# Surrogate-model predictions for real and hypothetical materials (not first-principles results)

Formula, Functional, Density [g/cm³]
Si0.52Mg0.3Sc0.18O1.61 glass, an ML model of a learned potential, 2.7